Surrogate-model predictions

Crystal, Symmetry, System, Method, Binding energy (positive if they attract) (C_Ga(+1) + Ga_i(+1) + 2 e⁻ → C_Ga–Ga_i(0)) [eV]
wurtzite GaN, P63mc, gallium interstitial beside carbon substituting for gallium, ML-estimated HSE06, 4.29